All results below come from a machine-learned surrogate that estimates what the named method would give; none is a calculation or measurement. Some random noise has been added.

In the ML-predicted HSE06 hybrid DFT description of the centre in 1L-MoSe<sub>2</sub> resulting from the capture of an extra boron atom on the monolayer by a vacant Mo site (remark: all defects neutral), the binding energy is 3.87 eV.
If ML-predicted r2SCAN meta-GGA is used for the Hf<sub>2</sub>Ni (relaxed from COD 1524523)/Si(001) heterointerface hosting an extra iron atom between lattice sites (remark: an idealized interface), the resulting bulk-to-interface segregation energy is -2.1 eV.
In the case of the Cu(001)/V-terminated 211 MAX-structured V<sub>2</sub>AlC(0001) junction incorporating an amount of oxygen equivalent to 0.19 ML (remark: this method has passed no lab check, and failed one on pairs that react), the relaxed separation work from ML-predicted r²SCAN+rVV10 is 2.9 J m-2.
If ML-predicted HSE06 hybrid DFT is used for a Pd–Mo defect pair (Pd_i–Mo_Ga) in alpha-gallium mononitride, the resulting binding energy for neutral pair from neutral constituents (positive means attraction) is about 1.8 eV.
The ML-predicted r²SCAN+rVV10 value of the work of adhesion (energy per area to part the interface into relaxed surfaces, leaving the impurity where the energy is lower) for orthorhombic perovskite-structured LaScO<sub>3</sub>(010) covered first with carbon at an areal density of 7.1 nm^-2 and then with Ti(0001) (remark: this method failed a lab check: a work of adhesion's change between two substrates) is about 2.8 J m-2.
The ML-predicted HSE06 hybrid DFT functional places the pair binding energy (positive if bound) for neutral pair from neutral constituents for the Liᵢ–Ru_Ga complex in CuAu-I ordered In₀.₅Ga₀.₅As (P4̄m2, ordered alloy) at 0.32 eV.
The ML-predicted HSE06 hybrid DFT result for the binding energy (positive if they attract) (between neutral defects) of Sb on O's site next to interstitial Li in rutile TiO2 (P42/mnm) is about 0.79 eV.
In the case of Mo(110) on ζ-Fe2N-structured W<sub>2</sub>C(111) with 4.1e14 atoms/cm² of chromium where the two meet (remark: not checked against measurements), the relaxed separation work (lower of the values for leaving the impurity on the film or on the substrate) from ML-predicted r2SCAN meta-GGA is about 4.6 J m-2.
The table lists the ML-predicted HSE06 hybrid DFT pair dissociation energy (energy needed to split the neutral pair into isolated neutral defects) for an extra zirconium atom on the monolayer immediately neighbouring the C_Mo substitutional defect in 1L-MoSe<sub>2</sub> as 5.78 eV.
Based on ML-predicted HSE06 hybrid DFT, the interstitial trapping energy for the vacancy-dopant cluster C3V in Si after capturing zinc at an interstitial site (remark: all defects neutral) is estimated at about 4.9 eV.
As for a layer of Cd(0001) on a substrate of lithium niobate-structured LiTaO<sub>3</sub>(11-20) with 6.2 atoms of fluorine per square nanometre sandwiched between them (remark: this method failed a lab check: a work of adhesion's change between two substrates), the interfacial work of separation (both surfaces relaxed, impurity retained by the one that binds it more strongly) with ML-predicted r²SCAN+rVV10 comes out at 1.5 J m-2.
Result for Rh(001) on ZrO<sub>2</sub>(100) (polar orthorhombic hafnia type) with 3.9 atoms of oxygen per square nanometre between them (remark: this method failed a lab check: a work of adhesion's change between two substrates), ML-predicted r²SCAN+rVV10 level, work of adhesion (energy per area to part the interface into relaxed surfaces, leaving the impurity where the energy is lower): 1.9 J m-2.
The ML-predicted r2SCAN meta-GGA number for the segregation energy (best interface site versus semiconductor bulk, negative values favour pile-up) of the phosphorus-on-Si substitution in the interfacial region of Ga/Si(001) (remark: an idealized interface) is about -1.16 eV.
ML-predicted HSE06 hybrid DFT | a Nb interstitial defect next to a Co interstitial defect in Ge | binding energy (positive = bound) for neutral defects | about 1.1 eV
If you need the segregation energy (minimum dopant energy over interface sites minus its energy within the semiconductor) for beryllium on a host lattice site at the interface of La<sub>5</sub>Si<sub>3</sub> on Ge(001) (remark: an idealized interface), ML-predicted r2SCAN meta-GGA gives -1.7 eV.
Here the binding energy (positive if they attract) (between neutral defects) for the ($\mathrm{Mo_{i}}$ + $\mathrm{Ca_{Ge}}$) complex in α-germanium is given by ML-predicted HSE06 hybrid DFT as about 2.2 eV.
